RbLiHgSe2 (I-4m2) by ML-r2SCAN+rVV10 → effective hole mass 0.82 m₀
C5H7BClNO2 (Pc) by ML-r2SCAN+rVV10 → electron band mass 5.3 m₀